cubic NaCl(100)/orthorhombic InVO4(010) heterostructure by ML-r2SCAN+rVV10 with HSE06 band edges → VBO (NaCl relative to InVO4) 0.66 eV
hexagonal YCuO2(11-20)/cubic Si(110) heterostructure by ML-r2SCAN+rVV10 with HSE06 band edges → VBO (YCuO2 relative to Si) -1.62 eV
tetragonal HfO2(101)/cubic Li2Se(111) heterostructure by ML-r2SCAN+rVV10 with HSE06 band edges → VBO (HfO2 relative to Li2Se) -2.64 eV
orthorhombic PbCl2(001)/cubic BaSnO3(110) heterostructure by ML-r2SCAN+rVV10 with HSE06 band edges → VBO (PbCl2 relative to BaSnO3) 0.16 eV
cubic ZrO2(111)/orthorhombic PbZrO3(100) heterostructure by ML-r2SCAN+rVV10 with HSE06 band edges → VBO (ZrO2 relative to PbZrO3) -2.11 eV
cubic MgRh2O4(100)/hexagonal MoSe2(0001) heterostructure by ML-r2SCAN+rVV10 with HSE06 band edges → VBO (MgRh2O4 relative to MoSe2) -0.83 eV
cubic Ca3SnO(110)/tetragonal BaTiO3(110) heterostructure by ML-r2SCAN+rVV10 with HSE06 band edges → VBO (Ca3SnO relative to BaTiO3) 3.75 eV
tetragonal Ag2BaGeS4(001)/orthorhombic SrN6(001) heterostructure by ML-r2SCAN+rVV10 with HSE06 band edges → VBO (Ag2BaGeS4 relative to SrN6) 2.23 eV
cubic PtP2(100)/tetragonal CuGaS2(101) heterostructure by ML-r2SCAN+rVV10 with HSE06 band edges → VBO (PtP2 relative to CuGaS2) 0.11 eV
Pnma SrIn2O4(001) on R-3 MnTiO3(01-12) by ML-r2SCAN+rVV10 with HSE06 band edges → VBO (SrIn2O4 relative to MnTiO3) -1.52 eV
cubic LiF(100)/cubic Cu3VSe4(100) heterostructure by ML-r2SCAN+rVV10 with HSE06 band edges → VBO (LiF relative to Cu3VSe4) -4.70 eV
cubic GaSb(100)/4H SiC(11-20) heterostructure by ML-r2SCAN+rVV10 with HSE06 band edges → VBO (GaSb relative to SiC) 1.50 eV
orthorhombic Ba3P4(110)/tetragonal CuGaS2(101) heterostructure by ML-r2SCAN+rVV10 with HSE06 band edges → VBO (Ba3P4 relative to CuGaS2) 0.73 eV
R-3m LaCuO2(01-12) on Pnma CuSbS2(001) by ML-r2SCAN+rVV10 with HSE06 band edges → VBO (LaCuO2 relative to CuSbS2) -0.68 eV
hexagonal InN(10-10)/4H SiC(0001)A heterostructure by ML-r2SCAN+rVV10 with HSE06 band edges → VBO (InN relative to SiC) -0.07 eV
cubic SnF3(100)/cubic ZrOS(110) heterostructure, lattice match 2 by ML-r2SCAN+rVV10 with HSE06 band edges → VBO (SnF3 relative to ZrOS) -1.03 eV